Estimated by a model fitted to DFT

Compound	Functional	Ideal work of separation [J m-2]
Fm-3m NbN(100) on Pm-3m MgAu(100)	ML-predicted r2SCAN+rVV10	2.54